Surrogate-model predictions

1. Cr$_{5}$B$_{3}$(001) grown on ScPd$_{3}$(110): surrogate r2SCAN+rVV10 work of separation 4.19 J m⁻²
2. In(110) grown on V$_{3}$B$_{4}$(110): surrogate r2SCAN+rVV10 work of separation 2.24 J m⁻²
3. Pmmn Cu3Al(100) on Pm-3m MgAu(111): surrogate r2SCAN+rVV10 work of separation 2.34 J m⁻²
4. YPd$_{3}$(111) grown on YGe(010): surrogate r2SCAN+rVV10 work of separation 2.52 J m⁻²
5. Im-3m W(110) on Fm-3m NaBr(110): surrogate r2SCAN+rVV10 (remark: this method failed a lab check: work of separation) work of separation 0.57 J m⁻²
6. Co$_{2}$AlSi$_{2}$(0001) grown on LaB$_{6}$(111): surrogate r2SCAN+rVV10 work of separation 1.93 J m⁻²
7. Ru(0001) grown on RbAlF$_{4}$(100): surrogate r2SCAN+rVV10 (remark: this method failed a lab check: work of separation) work of separation 0.46 J m⁻²
8. YGe$_{3}$(001) grown on Cu$_{3}$Al(001): surrogate r2SCAN+rVV10 work of separation 2.19 J m⁻²